# Estimates from a network trained on simulations for real and hypothetical materials

We ran ML-HSE06+SOC on CdS0.6875Se0.3125/In0.125Al0.6875Ga0.1875As0.625Sb0.375 on Ge(001) and found that its estimated energy gap of In0.125Al0.6875Ga0.1875As0.625Sb0.375 is 1.3 eV. We ran ML-r²SCAN+rVV10 on the BaSO4(100)–Cu3Au(111) interface and found that its equilibrium interfacial distance d0 is 2.1 Å. We ran ML-DFT (r2SCAN) on Y2O4 [P3_121, no. 152] (at T = 300 K) and found that its κL at 100 nm grain size is 5 W/(m K). We ran ML-DFT (r2SCAN) on TiCo4 intermetallic [I4/m, no. 87] and found that its spontaneous magnetization is 1.14 T. When BaSc2NiGe [P4/nmm] is calculated with ML-DFT (r2SCAN), the vibrational free energy at 100 K is 22 meV/atom. We ran ML-DFT (r2SCAN) on Ba2LuGaTeWO11 [P-31c, no. 163] and found that its 11 component of the elastic stiffness tensor in Voigt notation is 197 GPa. When magnesium beryllium arsenide (Mg5Be7As8) [P3m1, no. 156] (at T = 300 K) is calculated with ML-DFT (r2SCAN), the 50% thermal conductivity accumulation frequency is 79 cm⁻¹. When NdSeI [P4/nmm, no. 129] is calculated with ML-r²SCAN+rVV10, the D_calc is 5.8 g/cm³. When Hf2BiAs [R3m] is calculated with ML-DFT (r2SCAN), the absorption cross section per unit volume of a small sphere in water from 400 to 700 nm is 12 μm²/μm³. When AuPt3Pd2Cu2Zn4Zr6 [Imm2, no. 44] is calculated with ML-DFT (r2SCAN), the interband ε2 at 3 eV is 13. When BaNiCu intermetallic [P-3m1, no. 164] is calculated with ML-DFT (PBEsol), the magnetization M is 0.00 μ_B/atom. When zirconium hafnium carbide (ZrHfC) [Pmmn, no. 59] is calculated with ML-r²SCAN+rVV10, the average interband dielectric loss factor ε″ over the 800–2500 nm band is 26.